Machine-learning estimates, not calculations

1. zinc-blende CdTe (F-43m), Br on Te's site next to Na on Cd's site: ML-HSE06 hybrid DFT pairing energy (Br_Te⁺¹ + Na_Cd⁻¹ → (Br_Te–Na_Cd)⁰, > 0 is attractive) 0.74 eV
2. ceria (CeO2) (Fm-3m), Ti on Ce's site next to a vacancy of Ce: ML-predicted HSE06 hybrid DFT pairing energy (Ti_Ce⁰ + v_Ce⁺¹ → (Ti_Ce–v_Ce)⁺¹, > 0 is attractive) 0.68 eV